Machine-learning estimates for known or invented materials:

Compound  Symmetry  Theory  Result
rhombohedral MnCO₃  R3c, No. 161  ML-HSE06, on the structure from r2SCAN  high-frequency dielectric constant 2.95
Mg2BiInO6  P21/c  ML-HSE06  high-frequency dielectric constant 4.31
triclinic Li₄Y₃BiS₈  P-1, No. 2  ML-r2SCAN  high-frequency dielectric constant 6.03
hexagonal Ba₄Nb₂O₉  P6₃/m, No. 176  ML-r2SCAN  high-frequency dielectric constant 3.78
Na2BaO2  P-3m1  ML-r2SCAN  ε_∞ (r2SCAN) 3.35
triclinic Cu₇CoHf₆Ir₂O₂₄  P1, No. 1  ML-HSE06  high-frequency dielectric constant 5.49
tetragonal YScAl₂O₆  I4₁/a, No. 88  ML-r2SCANh  high-frequency dielectric constant 3.58
monoclinic Ga₂SiSe  P2₁/m, No. 11  ML-HSEsol  high-frequency dielectric constant 10.7
monoclinic Ba₂GeP₂  P2₁/c, No. 14  ML-r2SCAN  ε_∞ (r2SCAN) 9.5
orthorhombic Mg₂InO₄  Imma, No. 74  ML-r2SCAN+U  high-frequency dielectric constant 3.69
triclinic Sc₂Ni₂SeN₂O  P-1, No. 2  ML-r2SCAN+U and HSE06  high-frequency dielectric constant 8.0
Zn3Ga6Te8Se4  P2  ML-r2SCAN  ε_∞ (r2SCAN) 8.3